Estimates, from a fitted model

Each compound, then its ML-estimated highest phonon frequency [cm⁻¹]
tetragonal KCoAs [P4/nmm]: 308
Ce0.05La0.95F3: 465
MgAlGeH: 1115
Na10Sb3Br: 194
DyAsO3: 752
EuPdTe4: 190
KAu0.25Bi0.75O5: 904
LiSbCF7: 1165
Al1.2Ni0.8O3: 759
monoclinic SnO3 [P2_1/m]: 935
SbPSe: 375
SmV0.98Te0.02O4: 873
LiO6: 1393
Nd1.78Ce0.22CuO4: 564
Tl3SbTe3: 159
Ba6Ca2Ta4H2O19: 1359